Estimates, from a fitted model

Columns: ML-estimated band gap [eV]; ML-estimated Debye temperature θ_D [K]; ML-estimated compression modulus [GPa]
K$_{2}$LiSe$_{4}$V: 1.69 164 17.8
Sr$_{2}$Ni$_{0.28}$Zn$_{0.72}$TeO$_{6}$: 3.99 387 136
Ba$_{3}$InS$_{4}$Br: 3.38 217 39.6
Mg2GeO3S: 4.64 522 94
Sn$_{2}$SbSe$_{0.6}$S$_{1.4}$I$_{3}$: 1.56 146 20.7
Cd$_{4}$KSc$_{5}$Te$_{12}$: 0.96 170 31.6
Ag3DyNa2Se4: 1.46 206 45.2
Ga$_{1.13}$Fe$_{0.87}$O$_{3}$: 2.36 579 208